# Predictions of a model fitted to DFT for materials that may not exist (not first-principles results)

[ML-HSE06+SOC] MgS0.3125Te0.6875/Zn0.3125Mg0.6875Te on ZnTe(110) (remark: this method failed a lab check): VBM of MgS0.3125Te0.6875 relative to Zn0.3125Mg0.6875Te = -0.45 eV
[ML-HSE06+SOC] Ge0.875Sn0.125–In0.375Al0.625As0.5P0.5 heterointerface, pseudomorphic on Ge(001) (remark: this method failed a lab check): VBM of Ge0.875Sn0.125 relative to In0.375Al0.625As0.5P0.5 = 1.32 eV
[ML-HSE06+SOC] CdS0.5625Se0.4375–AlAs0.5625Sb0.4375 heterointerface, pseudomorphic on GaAs0.8125Sb0.1875(001) (remark: this method failed a lab check): VBM of CdS0.5625Se0.4375 relative to AlAs0.5625Sb0.4375 = -1.23 eV
[ML-HSE06+SOC] GaP/Al0.9375Ga0.0625P on GaAs(001) (remark: this method failed a lab check): VBM of GaP relative to Al0.9375Ga0.0625P = 0.57 eV